Estimates, from a fitted model

ML-estimated band gap energy [eV]:
Mg0.96Zn0.04O, 7.4
Sr4Au11O20F, 2.1
Na0.94Li0.06TiO2, 1.1
CsErZnO3, 4.5
Zn3S3O10, 6.1
KEr2AgSe4, 1.9
Ba3MgP2O9, 6.9
Zn0.42Co0.58In2S4, 1.8
Li2HfF2(GeO3)2, 5.8
Ga1.77Cu0.23S2.7, 2.6
AlTlTe2, 1.3
Si3.8C15.2H18O, 4.1
KCeTe2, 2.0
CuSm0.95Gd0.05O2, 3.3
LaSb0.7Sc0.3Te, 0.23
Rb1.94Cs0.06CrAgS4, 1.5
Ca2NiO6Te, 3.7
ZnH3C4S2N3, 3.6
B6FK3O10, 6.8
Ga1.16Sb0.84Te0.006, 0.57
Sr4TaInO8, 4.2
NbAg2O3, 2.5
WI6, 0.80
Na2Ga2SiS6, 3.6
SbSeI0.96O0.04, 1.6
Nb2PdS6, 0.8
PbBi0.28Ga1.72Te4 (R-3m), 0.58
Ta0.85F0.15IrGe, 1.2
SrHf0.92Zr0.08O3, 5.9
Fe2HgS4, 0.8
Mn0.7Zn0.3GeN2, 2.6
TaTmO4, 5.1